These calculated values have been blurred a little, so none is exact.

Next is F hopping between interstitial positions in monoclinic ZrO2 (q=-1) (remark: The lowest form's or the saddle's largest moves, in the smaller cell and then in HSE06, add up to over 0.8 Å, so HSE06's value is less sure), where approximate r2SCAN meta-GGA puts the barrier to migration along the (1 0 0) plane at about 1.3 eV.
The approximate HSE06 hybrid DFT functional places the 3D migration barrier for Zn hopping between interstitial positions in diamond-cubic Ge (q=0) (remark: At the lowest form or the saddle a carrier is only weakly bound, and spreads over much of the supercell) at about 0.26 eV.
Q: What is the approximate HSE06 hybrid DFT barrier to migration along the (0 0 1) plane for Be hopping between interstitial positions in hexagonal La2O3 (q=+2) (remark: The lowest form's or the saddle's largest moves, in the smaller cell and then in HSE06, add up to over 0.8 Å, so HSE06's value is less sure)? A: 0.90 eV.
With approximate r2SCAN meta-GGA, the 3D migration barrier for vacancy-mediated Co diffusion on the Ir sublattice in fcc Ir is 2.2 eV.
The value we adopt for the approximate r2SCAN meta-GGA barrier to migration along the (0 0 1) plane of La hopping between interstitial positions in 4H-SiC (q=+3) is about 2.89 eV.
The approximate r2SCAN meta-GGA value of the [0 1 0] migration barrier for La hopping between interstitial positions in ordered crystalline InGaZnO4 (q=+3) (remark: In r2SCAN another form that isn't compact lies up to 0.5 eV below the one that the barrier counts from) is about 2.4 eV.
The approximate HSE06 hybrid DFT data give the 3D migration barrier for C hopping between interstitial positions in tetragonal SrTiO3 (q=+4) as 2.35 eV.
Approximate HSE06 hybrid DFT | vacancy-mediated B diffusion on the C sublattice in 4H-SiC (q=+1) | barrier to migration along the (0 0 1) plane | 5.33 eV
The approximate r2SCAN meta-GGA barrier to migration along the (0 0 1) plane for Mn hopping between interstitial positions in 4H-SiC (q=+1) (remark: The lowest form's or the saddle's largest moves, in the smaller cell and then in HSE06, add up to over 0.8 Å, so HSE06's value is less sure; At the highest saddle the closed shell isn't the lowest electronic state; If the spin changes on the way, to 2 unpaired electrons, the barrier in r2SCAN in the smaller cell could be as low as 3.01 eV; If the spin changes on the way, to 4 unpaired electrons, the barrier in r2SCAN could be as low as 2.41 eV; If the spin changes on the way, to 4 unpaired electrons, the barrier in HSE06 could be as low as 2.28 eV) is about 3.65 eV.
We consider Fe hopping between interstitial positions in bulk 2H-MoS2 (q=0, unpaired electrons: 2) (remark: By the program's test, r2SCAN's top is a crossing of two electronic states, and not a smooth saddle; In r2SCAN, at the highest saddle, 1.0 electrons are in levels that lie above the host's conduction edge or under 0.15 eV below it, so they may be the host's, and the defect may not hold this charge there), for which the approximate r2SCAN meta-GGA barrier to migration along the (0 0 1) plane is 0.98 eV.
The 3D migration barrier for Ga hopping between interstitial positions in zinc-blende InP (q=+1), according to approximate HSE06 hybrid DFT, is 1.4 eV.
Next is Ag hopping between interstitial positions in zinc-blende GaAs (q=+1), where approximate r2SCAN meta-GGA puts the 3D migration barrier at about 0.0 eV.
As for La migration by the interstitial mechanism in Sc2O3 (Ia-3, bixbyite, charge +3), the 3D migration barrier with approximate r2SCAN meta-GGA comes out at about 2.63 eV.
The approximate HSE06 hybrid DFT number for the 3D migration barrier of Zn hopping between interstitial positions in zinc-blende BAs (q=+2) is 1.43 eV.
Based on approximate HSE06 hybrid DFT, the barrier to migration along the (0 0 1) plane for Na hopping between interstitial positions in 4H-SiC (q=+1) is estimated at about 3.05 eV.
Checked the approximate r2SCAN meta-GGA [0 0 1] migration barrier for Ti hopping between interstitial positions in polar orthorhombic HfO2 (q=+4) and got about 2.36 eV.
